{"compound": "B3O10Sr4Tb", "space_group": "Cm, no. 8", "method": "ML-DFT-r2SCAN", "stiffness coefficient c33 [GPa]": 155}